At the ML-DFT-r2SCAN level, orthorhombic Sc12Ta6Cu10Os3Au5 (Pbcm) shows a unscreened plasma energy of free electrons of 2.08 eV.
According to ML-DFT-r2SCAN, rhombohedral KGe3SbO6 (R-3c) has a cohesive energy with spin-orbit coupling of 4.34 eV/atom.
At the ML-DFT-r2SCAN level, orthorhombic H2SiO3 (Cmc21) shows an ionic permittivity of 2.21.
According to ML-DFT-r2SCAN, hexagonal TbZnGe (P63/mmc) has a colour CIELAB (L*) of 77.2.